Machine-learning estimates, not calculations

Within surrogate r²SCAN+rVV10, the PbClF(001)/CdSnP<sub>2</sub>(100) interface is found to have a work of separation of 0.5 J/m².

Within surrogate r²SCAN+rVV10, the Ru(10-11)/W<sub>5</sub>Si<sub>3</sub>(101) interface is found to have a work of separation of 5.4 J/m².

Within surrogate r²SCAN+rVV10, the ScPt(111)/Mg<sub>2</sub>Sn(111) interface (remark: this method failed a lab check: work of separation) is found to have a work of separation of 2.2 J/m².

Within surrogate r²SCAN+rVV10, the AlB<sub>2</sub>(0001)/Cs(110) interface is found to have a work of separation of 1.2 J/m².

I4/mcm Co2B(110) on P2/c MgWO4(11-1) was studied in surrogate r²SCAN+rVV10 (remark: this method failed a lab check: work of separation), where its work of separation equals 1.6 J/m².

the PrHg(111)/PtAl(110) interface was studied in surrogate r²SCAN+rVV10, where its work of separation equals 2.9 J/m².

Within surrogate r²SCAN+rVV10, Cr(110) on TiO2-ended SrTiO3(001) (cubic perovskite structure) (remark: this method failed a lab check: a work of adhesion's change between two substrates) is found to have a work of separation of 2.2 J/m².

Within surrogate r²SCAN+rVV10, the LaZn(111)/LaMg<sub>3</sub>(111) interface is found to have a work of separation of 2.2 J/m².

Pnnm CrB4(101) on Pm-3m MgAu(111) was studied in surrogate r²SCAN+rVV10, where its work of separation equals 2.1 J/m².

P63/mmc Ti(10-11) on P6/mmm ZrB2(11-20) was studied in surrogate r²SCAN+rVV10, where its work of separation equals 4.8 J/m².

Within surrogate r²SCAN+rVV10, the TaS<sub>2</sub>(0001)/Bi<sub>2</sub>OS<sub>2</sub>(001) interface (remark: this method failed a lab check: work of separation) is found to have a work of separation of 0.4 J/m².

the Ti<sub>2</sub>GaC(0001)/RbSmS<sub>2</sub>(0001) interface was studied in surrogate r²SCAN+rVV10 (remark: this method failed a lab check: work of separation), where its work of separation equals 0.4 J/m².

Within surrogate r²SCAN+rVV10, the Hf<sub>5</sub>Ge<sub>3</sub>(0001)/hexagonal YSi<sub>2</sub>(10-10) interface is found to have a work of separation of 2.9 J/m².

the body-centered cubic W(111)/KErS<sub>2</sub>(0001) interface was studied in surrogate r²SCAN+rVV10 (remark: this method failed a lab check: work of separation), where its work of separation equals 0.5 J/m².

the CaF<sub>2</sub>(111)/Ca<sub>4</sub>Sb<sub>2</sub>O(001) interface was studied in surrogate r²SCAN+rVV10, where its work of separation equals 0.5 J/m².

the PtCoO<sub>2</sub>(0001)/YSi(111) interface was studied in surrogate r²SCAN+rVV10, where its work of separation equals 5.1 J/m².

the SrAg<sub>5</sub>(0001)/TaSi<sub>2</sub>(0001) interface was studied in surrogate r²SCAN+rVV10, where its work of separation equals 2.3 J/m².

Within surrogate r²SCAN+rVV10, P-6m2 TaN(10-11) on Fm-3m Ni(100) is found to have a work of separation of 4.6 J/m².

Within surrogate r²SCAN+rVV10, the LaS(100)/Nb(110) interface is found to have a work of separation of 1.9 J/m².

Within surrogate r²SCAN+rVV10, TiAl(101)/B-terminated ZrB<sub>2</sub>(0001) (aluminium diboride type) (remark: this method has passed no lab check, and failed one on pairs that react) is found to have a work of separation of 5.5 J/m².

Within surrogate r²SCAN+rVV10, the Cr<sub>2</sub>O<sub>3</sub>(10-11)/ZnWO<sub>4</sub>(010) interface is found to have a work of separation of 0.8 J/m².

Within surrogate r²SCAN+rVV10, Fddd TiSi2(010) on P6222 TaGe2(10-11) is found to have a work of separation of 3.1 J/m².

Within surrogate r²SCAN+rVV10, P63/mmc Tm(0001) on F-43m ZnTe(100) (remark: this method failed a lab check: work of separation) is found to have a work of separation of 2 J/m².

Within surrogate r²SCAN+rVV10, the WSi<sub>2</sub>(001)/WP<sub>2</sub>(010) interface is found to have a work of separation of 2.7 J/m².

Hf(0001) on Nb2C(01−11) (anti-CdI2 structure) was studied in surrogate r²SCAN+rVV10 (remark: this method has passed no lab check, and failed one on pairs that react), where its work of separation equals 4.1 J/m².

the Ba<sub>2</sub>PdF<sub>6</sub>(100)/NaRhO<sub>2</sub>(10-14) interface was studied in surrogate r²SCAN+rVV10, where its work of separation equals 0.9 J/m².

Within surrogate r²SCAN+rVV10, Cmcm V2B3(010) on Pnma PdGe(011) is found to have a work of separation of 3.2 J/m².

Within surrogate r²SCAN+rVV10, the tetragonal BaTiO<sub>3</sub>(110)/orthorhombic CaSnO<sub>3</sub>(010) interface is found to have a work of separation of 1.5 J/m².

Pnma Ni3B(010) on Pmmn Cu3Al(021) was studied in surrogate r²SCAN+rVV10, where its work of separation equals 4.7 J/m².

Within surrogate r²SCAN+rVV10, the TiO<sub>2</sub>(110) (P4<sub>2</sub>/mnm)/Sr<sub>2</sub>NBr(0001) interface is found to have a work of separation of 0.6 J/m².

the TbMg(110)/Mg(0001) interface was studied in surrogate r²SCAN+rVV10, where its work of separation equals 1.4 J/m².

Within surrogate r²SCAN+rVV10, the Cu(111)/Nb<sub>3</sub>Au(100) interface is found to have a work of separation of 3.6 J/m².